Predictions of a model fitted to DFT (not calculations).

* a-Be2La2O5/InAlAs2 heterojunction: ML-r²SCAN with hybrid band edges (remark: a learned potential made the glass; this method failed a lab check) CBM of Be2La2O5 relative to InAlAs2 2.16 eV
* ZrS2 (C2/m), F on S's site, in the growth that favours it most: ML-r²SCAN+rVV10 with HSE06 band edges (remark: further charges may be stable) defect formation energy E^f for a mid-gap Fermi level 0.12 eV
* rhombohedral In3B4 (R-3m): ML-r2SCAN estimated VBM–CBM gap 0.00 eV
* diamond (110)–Fe interface: ML-r²SCAN with HSE06 band edges (remark: this method failed a lab check) Schottky barrier height for electrons 4.14 eV
* face-centered cubic Li, single lanthanum impurity atom: ML-r2SCAN enthalpy of solution from the pure element 0.94 eV
* monoclinic Gd3CoO6 (P2_1): ML-HSE06 ε_∞ 4.35
* monoclinic CaMg12Zn23O36 (Cm): ML-r²SCAN+D4 formation energy from the elements -2.10 eV/atom
* monoclinic MgAl3SiN5 (P2_1), (201) surface: ML-r2SCAN E_vac − E_VBM 5.16 eV
* triclinic K3Dy2YTe6 (P-1): ML-r²SCAN+rVV10 hole eff. mass 0.54 m₀
* Au4Zn3 (I4/mmm): ML-r2SCAN estimated VBM–CBM gap 0.00 eV
* monoclinic La6Ce4Ga5Te5 (P2_1/m): ML-r²SCAN, quasi-harmonic to first order mean linear thermal expansion coefficient at 300 K from r2SCAN 11.7 10⁻⁶/K
* Ca2MgBiSb (Cmc21): ML-r²SCAN+rVV10 estimated VBM–CBM gap 0.85 eV
* LiY7In2Co3Pt (P-3m1): ML-r2SCAN B_0 67 GPa
* monolayer Bi2Se3 on Rh(110): ML-r²SCAN+rVV10 W_ad (unrelaxed) 3.55 J m-2
* cubic ScAs (100)/tetragonal HgCdTe2 (112) [zincblende (110)] interface: ML-r²SCAN+rVV10 (remark: this method failed a lab check) separation work 0.49 J m-2
* N-terminated diamond (100)–Sn interface: ML-r2SCAN specific interfacial energy 3.44 J m-2
* kesterite AgCuZnSnSe4, aluminum substitutional on zinc: ML-HSE06 (remark: further charges may be stable) (0/+) CTL above the VBM 0.70 eV
* orthorhombic Ca3NF3 (Cmmm), (201) surface, from the bulk band edges: ML-HSE06 E_vac − E_VBM 3.59 eV
* Nb5Se8 (C2/m): ML-HSE06 estimated VBM–CBM gap 0.00 eV
* tetragonal V2NpO6 (P4_2/mnm): ML-r²SCAN+U shear elastic modulus 84 GPa
* body-centered tetragonal In (101) deposited on rock-salt LiF (100): ML-r²SCAN+rVV10 with HSE06 band edges (remark: this method failed a lab check) Schottky barrier height for electrons 5.37 eV
* rhombohedral ScIrO3 (R3c), (01-15) surface: ML-r2SCAN E_vac − E_VBM 4.72 eV
* a-Si0.31Zn0.28Ga0.22W0.19O1.8: ML-r2SCAN (remark: a learned potential made the glass) static relative permittivity 8.0
* crystalline AuTc/a-Al2O3 stack, with 7 interfacial O atoms per nm²: ML-r2SCAN (remark: a learned potential made the glass) W_sep (unrelaxed) 2.07 J m-2
* CH4EuNaO7P2 (P21/c): ML-r²SCAN+rVV10 electron band mass 26.4 m₀
* orthorhombic MgSeO3 (Pnma), chlorine substitutional on oxygen: ML-r²SCAN with HSE06 band edges (remark: further charges may be stable) (0/+) CTL above the VBM 2.87 eV
* LaYMn4Te6 (P63/mmc): ML-r²SCAN+rVV10 shear elastic modulus 22.8 GPa
* a-Ga29Ge15Te56: ML-r²SCAN with HSE06's shift (remark: a learned potential made the glass; this method failed a lab check) estimated band gap energy by the Tauc method 0.82 eV
* Si (100)–FeB4 interface, with interfacial Pt: ML-r²SCAN with HSE06 band edges (remark: this method failed a lab check) Schottky barrier height for electrons 0.60 eV
* alpha-HoSF: ML-r2SCAN electron band mass 0.39 m₀
* AuCu3 on GaP(001): ML-r2SCAN specific interfacial energy 0.98 J m-2
* a-SiO2/a-HfO2 (oxide layer: 50% La + 50% Pa, 3.6×10¹⁴ cations/cm²): ML-r2SCAN (remark: a learned potential made the glass; this method failed a lab check; the HfO2 is largely crystalline) ΔV_th -0.347 V